Estimates, from a fitted model

For each compound: ML-estimated elastic constant C12 [GPa]; ML-estimated energy of formation [eV/atom]; ML-estimated Hill shear modulus [gigapascals]; ML-estimated nanoindentation hardness [GPa]; ML-estimated volume per atom [Å³]
Pm-3m Al0.95Pt3.05 = 199 -0.71 91 3.5 14.52
TaPb3 = 62 0.11 21.3 1.2 25.2
Mo5GaC2 = 156 -0.15 115 8 12.90
Fm-3m CrAlCu2 = 105 -0.11 52 3.3 13.09
Ca-Ga compound CaGa3 (I4/mmm) = 32.4 -0.41 34.5 3.2 20.7
Ia-3d Fe2.925Ca0.081Mg0.069Al1.9Si2.9Ru0.1O12 = 113 -2.73 93 14 9.61
Zn2Ge = 46.7 -0.04 36.2 3.6 17.98
DyLuIrO5 (dysprosium lutetium iridium oxide) = 115 -2.76 66 10 12.58
GaVO4 (gallium vanadium oxide) = 93 -2.29 54 8 11.91
Im-3m Hf0.26Nb0.74 = 117 -0.07 30.6 1.7 19.01
Rb6Sr3CrF15 (rubidium strontium chromium fluoride) = 19.7 -3.40 18.6 1.6 19.21
Ba3ZnF8 = 41.1 -3.79 28.0 2.0 16.27
Mg0.7Mn0.3O (magnesium manganese oxide) = 102 -2.81 101 7.2 9.92
SiZn2 = 47.4 -0.06 51 6.0 17.36
Al0.8As6.32W0.8272P0.0528 = 51 -0.13 46.3 4.9 20.4
K3MoCl7 (potassium molybdenum chloride) = 11.0 -1.74 7.2 0.9 27.5
RbYF4 = 27.8 -3.99 22.7 1.6 16.74
Mg0.74Nb0.26FeO3 = 136 -2.37 76 9 10.60
LaC (lanthanum carbide) = 55 -0.42 35.0 5.2 21.5
Ni-Pd compound Ni0.06Pd0.94 = 158 -0.01 50 0.9 14.62
CaMn2Zn2N (calcium manganese zinc nitride) (I4/mmm) = 39.9 -0.46 55 5.6 15.30
Nb3Sb3.56Te3.44 = 62 -0.44 66 5.7 23.2
Rb2Yb4CO9 = 43.9 -3.07 44.9 6.3 14.37
Zn3Co2B2F16 = 45.9 -2.70 28.4 3.5 11.65
ZnB2O4 = 144 -2.52 99 14 8.74
Hg0.03Zn0.97O (mercury zinc oxide) = 119 -1.75 42.4 4.4 12.15
Gd2Be4Ge2SO10 = 91 -2.81 62 8 11.80
Nb3Sb7 (niobium antimonide) (Im-3m) = 62 -0.30 66 5.0 22.6
PrCo2I2C = 29.6 -0.58 21.6 3.6 22.6
Au-Pt compound Au0.04Pt0.96 = 242 0.04 64 0.9 15.14
W5SiHf2 = 165 -0.26 123 13 16.43
Sr3Co2Te6 (strontium cobalt telluride) (R-3c) = 29.1 -1.03 18.1 1.9 29.7